These calculated values have been blurred a little, so none is exact

[approximate hybrid DFT (HSE06)] 4H-carborundum (P63mc, #186), magnesium atom occupying a silicon lattice site: transition level ε(2−/1−) measured down from the CBM = 1.51 eV